Surrogate-model predictions

We ran ML-r2SCAN+rVV10 on I41/amd Sn(100) on P6/mmm ScB2(10-11) and found that its work of separation is 1.9 J/m².

When CuAu (101) on ZnO (11−20) (wurtzite structure) is calculated with ML-r2SCAN+rVV10 (remark: this method failed a lab check: a work of adhesion's change between two substrates), the work of separation is 1.2 J/m².

We ran ML-r2SCAN+rVV10 on YGe3 (010) [Cmcm] on top of ZnS (10-10) [P63mc] (remark: this method failed a lab check: work of separation) and found that its work of separation is 1.6 J/m².

We ran ML-r2SCAN+rVV10 on SrZnF4 (001) [I41/a] on top of MgWO4 (010) [P2/c] and found that its work of separation is 0.8 J/m².

When NbAu2 (10-10) [P6/mmm] on top of Mg (10-10) [P63/mmc] is calculated with ML-r2SCAN+rVV10, the work of separation is 2.7 J/m².

When Ag2F (01-11) [P-3m1] on top of Rb2TeCl6 (110) [Fm-3m] is calculated with ML-r2SCAN+rVV10 (remark: this method failed a lab check: work of separation), the work of separation is 0.3 J/m².

We ran ML-r2SCAN+rVV10 on HoRh (111) [Pm-3m] on top of Re (0001) [P63/mmc] and found that its work of separation is 3.9 J/m².

We ran ML-r2SCAN+rVV10 on CoPt (100) [P4/mmm] on top of TiO2 (101) [I41/amd] (remark: this method failed a lab check: work of separation) and found that its work of separation is 1.5 J/m².

We ran ML-r2SCAN+rVV10 on P63/mmc NiSb(10-11) on Pnma Nb2C(100) and found that its work of separation is 3.7 J/m².

We ran ML-r2SCAN+rVV10 on SrS (100) [Fm-3m] on top of In4Se3 (010) [Pnnm] and found that its work of separation is 0.3 J/m².

We ran ML-r2SCAN+rVV10 on P21/m Pt6Si5(001) on I41/amd LuVO4(100) (remark: this method failed a lab check: work of separation) and found that its work of separation is 1.1 J/m².

When Sr (0001) [P63/mmc] on top of Li2Se (111) [Fm-3m] is calculated with ML-r2SCAN+rVV10 (remark: this method failed a lab check: work of separation), the work of separation is 0.6 J/m².